Properties predicted by machine learning (not simulated directly)

Within ML-r²SCAN, Co in hcp Co at 900 K is found to have a free energy of grain boundary segregation of -0.10 eV.
Within ML-r²SCAN, triclinic Ca₅GdAlZnO₉ (P1) is found to have a conduction-band effective mass of 0.52 m_e.
In on Cd's site in CdGaSbTe (R3m) (in the growth that favours it most) was studied in ML-r2SCAN with HSE06 band edges (remark: further charges may be stable), where its energy of defect formation with the Fermi level at the gap centre equals 0.14 eV.
Within ML-r2SCAN with HSE06 band edges, the interface between Ti₂N and N-terminated diamond (111) (remark: this method failed a lab check) is found to have an Ec − EF at the interface of 2.07 eV.
Within ML-r2SCAN+rVV10 with HSE06 band edges, an Ir (110) contact to monolayer arsenene (remark: this method failed a lab check) is found to have an Ec − EF at the interface of 0.93 eV.
Within ML-r²SCAN, triclinic SrHf₃AlSnPdRh₂ (P1) is found to have a plasma energy of 2.31 eV.
Within ML-r²SCAN, amorphous La52Al32Ta16 oxide (remark: a learned potential made the glass) is found to have an E_form of -3.42 eV atom⁻¹.
hexagonal Nb₃AlB₈ (P6/mmm) was studied in ML-r2SCAN, quasi-harmonic to first order, where its direction-averaged linear expansion coefficient αL(300 K) computed with the r2SCAN functional equals 7.0 ppm/K.
the rhombohedral KNdS₂ (101̄4)/hexagonal GaN (112̄0) interface was studied in ML-r2SCAN+rVV10 (remark: this method failed a lab check), where its ideal work of separation equals 1.01 J/m².
Within an ML model of a dielectric-dependent hybrid + spin-orbit coupling, the β-Ga₁.₇₅In₀.₂₅O₃/β-AlGaO₃ heterojunction (substrate: β-Sc₂O₃(2̄01)) (remark: this method failed a lab check) is found to have a CBO (β-AlGaO₃ − β-In₀.₂₅Ga₁.₇₅O₃) of 0.98 eV.
KNbO3/K0.5Ag0.5TaO3 on KNbO3(001) was studied in an ML model of a dielectric-dependent hybrid + spin-orbit coupling (remark: this method failed a lab check), where its CBO (K₀.₅Ag₀.₅TaO₃ − KNbO₃) equals 0.74 eV.
monoclinic Ba₂Sr₃CaTe₆ (C2/m) was studied in ML-r2SCAN and r2SCAN+rVV10, where its electronic contribution to the dielectric constant equals 5.46.
trigonal NaBa₂InTe₃ (P3m1) was studied in ML-DD-r2SCANH with spin-orbit coupling, where its predicted band gap Eg equals 1.97 eV.
orthorhombic BaCu₃Ga₂ (Cmcm) was studied in ML-r²SCAN, where its plasma energy equals 3.35 eV.
Within ML-r²SCAN, orthorhombic Rb₄Ge₃Pt₂O₁₀ (Pccn) (temperature: 300) is found to have a κL (avg., isotopically pure, 300 K, r2SCAN-BTE) of 1.19 W/mK.
Within ML-r2SCAN and r2SCAN+rVV10, orthorhombic Cs₂AgSb (Cmcm) is found to have an electronic contribution to the dielectric constant of 6.37.
the amorphous Lu₀.₇Sn₀.₃O₁.₆₅/GaN heterojunction was studied in ML-r2SCAN with hybrid band edges (remark: a learned potential made the glass; this method failed a lab check), where its CBO (Lu₀.₇Sn₀.₃O₁.₆₅ − GaN) equals 0.20 eV.
Within ML-r²SCAN, the (010) facet of monoclinic Zn₃In₂(PO₄)₄ (P2₁/c) is found to have an ionization potential of 7.58 eV.
a-(Nb₂O₅)₀.₂₂(TiO₂)₀.₄₁₅(ZnO)₀.₃₆₆ was studied in ML-r2SCAN+rVV10 (remark: a learned potential made the glass), where its Young's modulus equals 94 GPa.
Within ML-r²SCAN, the (12̄1) facet of triclinic BaSrSiCl₂O₃ (P1̄) (from the bulk band edges) is found to have an ionization potential of 6.68 eV.
Within ML-r²SCAN, Rb2NaAsO4 (P21/m) (remark: without LO-TO splitting) is found to have a highest phonon wavenumber at q = 0 (without LO–TO splitting) of 833 cm-1.
tetragonal CdAl₄Sb₄O (I4̄) (temperature: 300) was studied in ML-r²SCAN, where its κL (avg., isotopically pure, 300 K, r2SCAN-BTE) equals 4.9 W/mK.
Within ML-HSE, the (11̄0) facet of triclinic MoC₂NH₂Br (P1̄) (from the bulk band edges) is found to have an ionization potential of 5.57 eV.
Within ML-r²SCAN, TaGa2Ge2 (Pnma) is found to have a formation energy of -0.08 eV atom⁻¹.